# Machine-learning estimates for real and hypothetical materials (not calculations)

[ML-r2SCAN+rVV10 with HSE06 band edges] monoclinic In6S7(001) covered by cubic LiTl(100) (remark: this method failed a lab check): electron barrier = 0.0 eV
[ML-r2SCAN+rVV10 with HSE06 band edges] cubic SrTe(100) covered by cubic LaCd(100) (remark: this method failed a lab check): electron barrier = 0.1 eV
[ML-r2SCAN+rVV10 with HSE06 band edges] cubic AlSb(110) covered by monoclinic Pd7Se2(001) (remark: this method failed a lab check): electron barrier = 1.0 eV
[ML-r2SCAN+rVV10 with HSE06 band edges] cubic MgO(100) covered by trigonal Ta2C(0001) (remark: this method failed a lab check): electron barrier = 2.7 eV
[ML-r2SCAN+rVV10 with HSE06 band edges] trigonal BaMg2Bi2(0001) covered by orthorhombic YSi(111) (remark: this method failed a lab check): electron barrier = 0.5 eV
[ML-r2SCAN+rVV10 with HSE06 band edges] tetragonal Cu2CdSiTe4(001) covered by cubic Co(100) (remark: this method failed a lab check): electron barrier = 0.7 eV
[ML-r2SCAN+rVV10 with HSE06 band edges] cubic BaO(100) covered by cubic Ir(100) (remark: this method failed a lab check): electron barrier = 1.2 eV
[ML-r2SCAN+rVV10 with HSE06 band edges] cubic Ca3SnO(100) covered by cubic Ta(110) (remark: this method failed a lab check): electron barrier = 0.6 eV
[ML-r2SCAN+rVV10 with HSE06 band edges] Cmcm Pd3Te2(010) on Pnma Ca2Sn(001) (remark: this method failed a lab check): electron barrier = 0.6 eV
[ML-r2SCAN+rVV10 with HSE06 band edges] cubic LiF(100) covered by TiSi2(021) [Cmcm] (remark: this method failed a lab check): electron barrier = 5.6 eV
[ML-r2SCAN+rVV10 with HSE06 band edges] Fm-3m Cu(110) on I4122 CdAs2(110) (remark: this method failed a lab check): electron barrier = 0.2 eV
[ML-r2SCAN+rVV10 with HSE06 band edges] Pm-3m HoTl(100) on Pnma NdScO3(100) (remark: this method failed a lab check; 4f levels left out): electron barrier = 1.3 eV
[ML-r2SCAN+rVV10 with HSE06 band edges] cubic CeO2(110) covered by orthorhombic PtSi(100) (remark: this method failed a lab check): electron barrier = 0.7 eV
[ML-r2SCAN+rVV10 with HSE06 band edges] rhombohedral Bi2Te2Se(0001) covered by hexagonal HfB2(0001) (remark: this method failed a lab check): electron barrier = -0.8 eV
[ML-r2SCAN+rVV10 with HSE06 band edges] rhombohedral Sb2TeSe2(0001) covered by cubic TiTc(100) (remark: this method failed a lab check): electron barrier = -0.1 eV
[ML-r2SCAN+rVV10 with HSE06 band edges] cubic ZnTe(100) covered by cubic Mo(110) (remark: this method failed a lab check): electron barrier = 1.5 eV